ML-r2SCAN+rVV10 gives amorphous Zr49Ti28Hf14Al9 oxide (remark: a learned potential made the glass) a mass density of 5.53 g/cm^3.

ML-r2SCAN+rVV10 gives a-Sr0.53Zr0.47O0.895N0.383 (remark: a learned potential made the glass) a mass density of 4.79 g/cm^3.

ML-r²SCAN gives a-Zr35Mo30Cu17N18 (remark: a learned potential made the glass) a mass density of 7.80 g/cm^3.

ML-r2SCAN+rVV10 gives a-W0.75La0.25ON1.083 (remark: a learned potential made the glass) a mass density of 7.77 g/cm^3.

ML-r2SCAN+rVV10 gives amorphous Mg63Ta37 oxide (remark: a learned potential made the glass) a mass density of 5.84 g/cm^3.

ML-r²SCAN predicts that Al66Li17Y11W6 metallic glass (remark: a learned potential made the glass) has a mass density of 3.69 g/cm^3.

ML-r2SCAN+rVV10 gives amorphous 60.8SiO2·26.6Al2O3·12.7ZrO2 (remark: a learned potential made the glass) a mass density of 2.86 g/cm^3.

ML-r²SCAN gives Mo69Co17Hf14 metallic glass (remark: a learned potential made the glass) a mass density of 10.68 g/cm^3.